formula  symmetry  case  method  remark  result
HfGe on In2AsP(001)  -  -  ML-DFT (r2SCAN)  -  interfacial energy σ 0.40 J/m^2
Ga7S60Sb19Se14 glass  -  -  an ML model of a learned potential  -  ρ 3.64 g/cc
Al13Ti4Zr3(1 1 3)  P4/mmm  -  ML-DFT (r2SCAN)  -  surface energy per unit area 1.63 J/m^2
NbS3  P2_1/c  H incorporated on the S sublattice  ML-hybrid DFT (HSE06)  further charges may be stable  ε(+/0) − E_v 0.39 eV
VPt/4H-SiC(0001) stack  -  -  ML-DFT (r2SCAN)  -  interfacial energy σ 1.28 J/m^2
Pr6Si4S17  P-1  V on Si's site  ML-r2SCAN+rVV10 with HSE06 band edges  further charges may be stable; 4f levels left out  ε(+/0) − E_v 1.05 eV
Ca5SrO6  C2/m  Li incorporated on the Ca sublattice  ML-r2SCAN with HSE06 band edges  further charges may be stable  acceptor ionization energy (0/−) 0.90 eV
AuRbSe3  I4/mmm  -  ML-hybrid DFT (HSE06)  -  estimated E_g 1.50 eV
BL AlS  -  -  ML-r2SCAN+rVV10  this method failed a lab check  work of separation W_sep 0.225 J/m^2
In0.625Al0.375P–ZnSe0.0625Te0.9375 heterointerface grown on InAs0.1875P0.8125(001)  -  -  ML-HSE06+SOC  this method failed a lab check  conduction band offset E_c(second layer) − E_c(first layer) 0.55 eV
AgTaF6(001) (P4_2/mcm)/MgHfO3(01-12) (R-3) heterojunction, lattice match 2  -  -  ML-r2SCAN+rVV10 with HSE06 band edges  -  valence band offset E_v(film) − E_v(substrate) -1.16 eV
NClO3  C222_1  -  ML-r2SCAN+rVV10  -  estimated E_g 2.17 eV
AuIn2/AlGaSb2(110) stack  -  -  ML-r2SCAN with HSE06 band edges  this method failed a lab check  E_c − E_F at the interface 0.54 eV
C10H11NO2  P-1  -  ML-r2SCAN+rVV10  -  m_h 7.7 m_0
SrRbBr2Cl  Cmcm  -  ML-r2SCAN+rVV10  -  m_h 3.4 m_0
ReNaCl6  C2/m  -  ML-r2SCAN+rVV10  -  m_h 4.1 m_0
BaMg4Se8  C2/m  -  ML-DFT (r2SCAN)  -  ΔH_f -1.21 eV/atom
MnAl3  R-3m  (0001) surface  ML-DFT (r2SCAN)  -  work function Φ 4.22 eV
Al2ZnGeSe6  Fdd2  -  ML-r2SCAN+rVV10  -  m_h 1.53 m_0
GaMgCsF6  Imma  -  ML-hybrid DFT (HSE06)  -  estimated E_g 8.18 eV
RbNaDy2O4  P63mc  Dy and Na on each other's sites, charge: 0  ML-DFT (r2SCAN)  -  swap energy ΔE_swap for two nearby atoms 1.62 eV
amorphous SiO2 with an Al3Be overlayer  -  -  ML-DFT (r2SCAN)  a learned potential made the glass  unrelaxed interfacial separation energy per unit area 1.03 J/m^2
Co2Mg2Sr6Ge6O23  C2/m  -  ML-DFT (r2SCAN)  -  static dielectric constant ε_0 11.4
Cu(001) bonded to CaMoO4(001)  -  -  ML-r2SCAN+rVV10 with HSE06 band edges  -  E_c − E_F at the interface 0.53 eV
InP–In0.9375Ga0.0625As0.8125P0.1875 heterointerface grown on In0.25Ga0.75As(001)  -  -  ML-HSE06+SOC  this method failed a lab check  conduction band offset E_c(second layer) − E_c(first layer) -0.37 eV
B0.42Al0.36Ti0.22O1.61 glass  -  -  ML-r2SCAN with HSE06's shift  a learned potential made the glass; this method failed a lab check  estimated Tauc optical gap 4.34 eV
WN(10-12) (P-6m2)/SnC(111)A (F-43m), lattice match 2  -  -  ML-r2SCAN+rVV10  this method failed a lab check  W_sep 4.38 J/m^2
ScHf2Ir4Zn  R-3m  -  ML-DFT (r2SCAN)  -  shear modulus 57 GPa
VTlNa2O4  I-42m  F incorporated on the O sublattice  an ML model of the study of a defect (r2SCAN, against HSE06's band edges, with one trapped carrier's self-interaction removed)  further charges may be stable  mid-gap defect formation energy in the most favourable chemical-potential limit 0.66 eV
AlInBeS4(1 0 0)  I4/mcm  -  an ML model of the study of adsorption in HSE06+D4 (starting from r2SCAN+rVV10's structures)  -  CO adsorption energy (HSE06+D4) -0.59 eV
MgSe(10-10)  P6_3mc  -  ML-r2SCAN+rVV10  -  ionization potential (IP) 6.46 eV
CoV3P2  Pmc2_1  -  ML-DFT (r2SCAN)  -  shear modulus 122 GPa